Machine-learning estimates, not calculations

Calculations on vanadium (V, which isn't a vacancy) on Si's site next to interstitial vanadium (V, which isn't a vacancy) in 4H-SiC [P63mc] with ML-estimated HSE yield an E<sub>b</sub> (neutral pair from neutral constituents, energy released on pairing) of 2.12 eV. Calculations on the N_i-Na_i pair in HfO2 [Pca21] with ML-HSE06 (remark: shallow levels aren't counted) yield an energy of the +4/+3 transition above the valence band top of 1.15 eV. Calculations on interstitial Cr next to interstitial N in silicon with estimated HSE06 yield a binding energy (positive if they attract) (Cr_i(+1) + N_i(0) → Cr_i–N_i(+1)) of 1.46 eV.